Estimates from a network trained on simulations for possibly hypothetical materials (not simulated directly):

Q: What does an ML model of a dielectric-dependent hybrid with spin–orbit coupling give for the LaₓBi₁₋ₓInO₃ (x = 0.5)/BaₓSr₁₋ₓZrO₃ (x = 0.5) heterojunction, strained to SrZr₀.₇₅Ti₀.₂₅O₃ (001) (remark: this method failed a lab check)?
A: The ΔE_c (second layer relative to the first layer) is 0.5 eV.